Estimated by a model fitted to DFT

Q: What does ML-HSE06 give for Ru migration by the interstitial mechanism in GaSb (F-43m) (zinc-blende, charge 0)?
A: The migration barrier is 0.85 eV.

Q: What does ML-predicted HSE06 give for diffusion of interstitial vanadium in zinc blende BAs (F4̄3m, No. 216) (charge state +3)?
A: The migration barrier is 2.35 eV.